Values estimated by a neural network for known or invented materials (not simulated directly)

Crystal; Symmetry; Theory; Result
ThMg2S4; No. 74; ML-r²SCAN; optical dielectric constant 5.07
Cu2GaAlTe4; I-4; ML-r2SCANh; optical dielectric constant 9.0
sodium peroxide; No. 62; ML-r²SCAN; optical dielectric constant 2.48
Y2Ba4O7; No. 14; ML-HSE06; optical dielectric constant 3.58
Zn(HCrO3)2·2H2O; No. 14; ML-HSE06; optical dielectric constant 3.29
Cs2Mg2Hf5O13; C2/m; ML-r²SCAN; ε_∞ (r2SCAN) 3.33
ReHfCsN4; No. 147; ML-HSE06; optical dielectric constant 4.32
lanthanum niobate; No. 15; ML-r²SCAN; optical dielectric constant 4.45
Al4Be2La3K3Te14; No. 1; ML-r²SCAN; optical dielectric constant 6.44
NaSO2; P2/c; ML-r²SCAN; optical dielectric constant 2.70
Lu2VO5; P1; ML-HSE06; optical dielectric constant 4.14
HfW2O8; C2/c; ML-r²SCAN; optical dielectric constant 4.29
Mo2GaTlO8; No. 164; ML-HSE06; optical dielectric constant 3.24
LuAuS2; P-1; ML-r2SCAN and r2SCAN+rVV10; optical dielectric constant 6.67
SnAlAcSrO6; No. 216; ML-HSE06; optical dielectric constant 3.81
Ca5HgMg2Si4O16; P2/c; ML-r²SCAN; ε_∞ (r2SCAN) 3.20
Nd2SrBa3Sb2O12; No. 146; ML-HSE06; optical dielectric constant 3.77
K2Sb2TeS3; No. 1; ML-r2SCAN and r2SCAN+rVV10; optical dielectric constant 6.28
KBiC2O6; No. 15; ML-HSE06; optical dielectric constant 2.92
CuTe2I; No. 14; ML-r²SCAN; ε_∞ (r2SCAN) 10.5
SrBa2O3; No. 15; ML-r²SCAN; ε_∞ (r2SCAN) 3.82
Zn2HgTe2Se; No. 36; ML-r2SCAN and r2SCAN+rVV10; optical dielectric constant 8.6
SrRbI3; No. 63; ML-r²SCAN; ε_∞ (r2SCAN) 3.12
SrPbSi2O6; Cmcm; ML-HSE06; optical dielectric constant 3.13
calcium fluoroberyllate; No. 2; ML-r²SCAN; optical dielectric constant 2.05
Al27P26N; F-43m; ML-r²SCAN; optical dielectric constant 7.26
Sr3Mo2S9; C2/c; ML-HSE06; optical dielectric constant 6.33
SnBe13Te14; No. 156; ML-r²SCAN; ε_∞ (r2SCAN) 7.79
V2Ga24O41; No. 16; ML-r²SCAN; optical dielectric constant 4.11
Li2Pa2Sb5MoS16; P4mm; ML-HSE06; optical dielectric constant 9.1
SnMgMn2O6; No. 146; ML-r2SCAN+U and HSE06; optical dielectric constant 5.55
Na2FeH2P2O6; No. 62; ML-r2SCAN+U+rVV10 and HSE06; optical dielectric constant 2.51